Machine-learning estimates, not calculations

I4/mmm Y2BiO2(101) on Fm-3m ZrB12(100)
functional: surrogate r2SCAN+rVV10
separation work: 1.7 J m⁻²

Pm-3m TmIn3(100)/R3m Ga3PO7(11-20) junction
functional: surrogate r2SCAN+rVV10
remark: this method failed a lab check: work of separation
separation work: 2.7 J m⁻²